Estimated by a model fitted to DFT

ML-r²SCAN+rVV10 gives P6/mmm YCo5(10-10) on Fm-3m TbAs(100) a work of interfacial separation of 2.53 J/m2.
ML-r²SCAN+rVV10 predicts that Ta(110)/C40-type NbSi2(11−21) (remark: this method has passed no lab check, and failed one on pairs that react) has a work of separation (WoS) of 4.43 J/m2.